# Surrogate-model predictions for real and hypothetical materials

Calculations on the Mo-ended trimolybdenum silicide (110) (A15 type)–platinum (001) interface with ML-r2SCAN+rVV10 (remark: this method failed a lab check) yield a work of separation of 5.37 J/m².
With ML-r2SCAN+rVV10, we obtain for the molybdenum monoboride (112) (α-MoB type)–gallium (010) interface (remark: this method failed a lab check) a work of separation of 2.65 J/m².
With ML-r2SCAN, we obtain for Mg3NiZn (space group Fmmm, orthorhombic) an estimated band gap of 0.00 eV.
Calculations on a tellurium self-interstitial in Zn3BeTe4 (space group I-42m, tetragonal) (in the growth limit that most favours this defect) with ML-r2SCAN+rVV10 with HSE06 band edges (remark: further charges may be stable) yield a formation energy with Fermi level in mid gap of 2.82 eV.
Calculations on a-HfO2 with an Au3Ti overlayer, with 7 interfacial O atoms per nm² with ML-r2SCAN (remark: a learned potential made the glass) yield a unrelaxed work of separation of 4.02 J/m².
With ML-r2SCAN+rVV10, we obtain for the Sr-ended strontium zirconate (010) (orthorhombic perovskite type)–calcium (111) interface (remark: this method failed a lab check) a work of separation of 0.97 J/m².
With ML-r2SCAN+rVV10, we obtain for the H6CS2N2(0 1 0) surface (space group Cc, monoclinic) an ionization energy of 5.53 eV.
Calculations on amorphous (TiO2)0.675(La2O3)0.126(Al2O3)0.099(Nb2O5)0.099 with ML-r2SCAN+rVV10 (remark: a learned potential made the glass) yield a Young's modulus of 108 GPa.
Calculations on Hf3Pt4Bi2Sb2 (space group I-42m, tetragonal) with ML-r2SCAN yield a hole mass of 0.44 m_e.
Calculations on Mg7Sn2Bi2 (space group Cmmm, orthorhombic) with ML-HSE06 yield an estimated band gap of 0.00 eV.
Calculations on GeC11Br24 (space group P1, triclinic) with ML-rev-vdW-DF2 yield an estimated band gap of 2.32 eV.
Calculations on Sn on BP(110) with ML-r2SCAN yield an interface energy of 1.40 J/m².